Estimated by a model fitted to DFT

I4/mmm In(101) on P-3m1 MgBe2N2(10-11) was studied in ML-r2SCAN+rVV10 (remark: this method failed a lab check: work of separation), where its interfacial work of separation equals 0.42 J m-2.

Within ML-r2SCAN+rVV10, Fm-3m InTe(100) on Pca21 PtGeSe(010) (remark: this method failed a lab check: work of separation) is found to have an interfacial work of separation of 0.74 J m-2.

a film of cubic NdSe(100) on hexagonal PtSn(10-11) was studied in ML-r2SCAN+rVV10, where its interfacial work of separation equals 2.09 J m-2.

Within ML-r2SCAN+rVV10, P21/c Co2Al9(001) on Pm-3m RbCaF3(110) (remark: this method failed a lab check: work of separation) is found to have an interfacial work of separation of 0.9 J m-2.

Within ML-r2SCAN+rVV10, a film of tetragonal PbTiO3(100) on orthorhombic Si2N2O(100) is found to have an interfacial work of separation of 1.3 J m-2.

Within ML-r2SCAN+rVV10, Im-3m Cs(111) on P63/mcm Zr5Al3C(0001) is found to have an interfacial work of separation of 0.85 J m-2.

a film of cubic LaS(100) on trirutile MgTa2O6(100) was studied in ML-r2SCAN+rVV10 (remark: this method failed a lab check: work of separation), where its interfacial work of separation equals 1.09 J m-2.

a film of hexagonal Ru(0001) on CdSb-type ZnAs(001) was studied in ML-r2SCAN+rVV10 (remark: this method failed a lab check: work of separation), where its interfacial work of separation equals 2.77 J m-2.

Within ML-r2SCAN+rVV10, P-3m1 Pr2O2S(0001) on Ibam Ba2ZnBi2(110) is found to have an interfacial work of separation of 0.45 J m-2.

Within ML-r2SCAN+rVV10, a Sr(001)/CaWO4(001) stack (remark: this method failed a lab check: a work of adhesion's change between two substrates) is found to have an interfacial work of separation of 0.96 J m-2.

a film of cubic CdS(111)A on rhombohedral LiRhO2(0001) was studied in ML-r2SCAN+rVV10, where its interfacial work of separation equals 0.74 J m-2.

I41md NbP(001) on Pnnm RuSb2(010) was studied in ML-r2SCAN+rVV10 (remark: this method failed a lab check: work of separation), where its interfacial work of separation equals 2.69 J m-2.

Within ML-r2SCAN+rVV10, a Ca(111)/LiYF4(101) stack (remark: this method failed a lab check: a work of adhesion's change between two substrates) is found to have an interfacial work of separation of 0.61 J m-2.

Within ML-r2SCAN+rVV10, a film of bcc W(110) on orthorhombic BiVO4(010) (remark: this method failed a lab check: work of separation) is found to have an interfacial work of separation of 1.96 J m-2.

a film of hexagonal NbN(10-12) on orthorhombic Ba3P4(010) was studied in ML-r2SCAN+rVV10 (remark: this method failed a lab check: work of separation), where its interfacial work of separation equals 1.95 J m-2.

Within ML-r2SCAN+rVV10, a Ni(001)/CaO(110) stack (remark: this method failed a lab check: a work of adhesion's change between two substrates) is found to have an interfacial work of separation of 1.9 J m-2.

Within ML-r2SCAN+rVV10, a film of NaTl-type LiGa(110) on orthorhombic V2B3(010) is found to have an interfacial work of separation of 2.9 J m-2.

Within ML-r2SCAN+rVV10, a film of fcc Pb(100) on orthorhombic BaTiO3(010) (remark: this method failed a lab check: work of separation) is found to have an interfacial work of separation of 0.48 J m-2.

a film of monoclinic HfS3(001) on trigonal MgCl2(0001) was studied in ML-r2SCAN+rVV10, where its interfacial work of separation equals 0.2 J m-2.

Within ML-r2SCAN+rVV10, a film of bcc Mo(100) on orthorhombic Ba2ZnAs2(010) (remark: this method failed a lab check: work of separation) is found to have an interfacial work of separation of 1.46 J m-2.

Within ML-r2SCAN+rVV10, P6/mmm TaB2(10-11) on I4/mmm TiAl3(101) is found to have an interfacial work of separation of 2.94 J m-2.

a film of tetragonal Zr5Te4(100) on monoclinic PbTi3O7(100) was studied in ML-r2SCAN+rVV10 (remark: this method failed a lab check: work of separation), where its interfacial work of separation equals 1.01 J m-2.

Within ML-r2SCAN+rVV10, I4/mmm NbGa3(112) on F-43m GaN(110) (remark: this method failed a lab check: work of separation) is found to have an interfacial work of separation of 2 J m-2.

a film of cubic YZn(111) on tetragonal Co2B(101) was studied in ML-r2SCAN+rVV10, where its interfacial work of separation equals 3.42 J m-2.

Within ML-r2SCAN+rVV10, a film of cubic LuS(100) on SiC(100) [F-43m] (remark: this method failed a lab check: work of separation) is found to have an interfacial work of separation of 3.57 J m-2.

a film of orthorhombic SrCO3(001) on cubic ZrO2(110) was studied in ML-r2SCAN+rVV10, where its interfacial work of separation equals 1.42 J m-2.

Within ML-r2SCAN+rVV10, I41/amd MoB(001) on P63/mmc MnAs(10-10) is found to have an interfacial work of separation of 2.3 J m-2.

a film of cubic ScAl3(110) on tetragonal V8N(110) was studied in ML-r2SCAN+rVV10, where its interfacial work of separation equals 4.1 J m-2.

Within ML-r2SCAN+rVV10, a film of trigonal Ti3O(0001) on orthorhombic Hf3AlN(010) is found to have an interfacial work of separation of 4.03 J m-2.

Within ML-r2SCAN+rVV10, a Pd(111)/Mo2N(001) stack (remark: this method has passed no lab check, and failed one on pairs that react) is found to have an interfacial work of separation of 3.77 J m-2.

Within ML-r2SCAN+rVV10, a film of rhombohedral KNdTe2(10-14) on tetragonal TeO2(101) is found to have an interfacial work of separation of 0.83 J m-2.

a film of hexagonal Cd(0001) on cubic CuI(110) was studied in ML-r2SCAN+rVV10 (remark: this method failed a lab check: work of separation), where its interfacial work of separation equals 0.42 J m-2.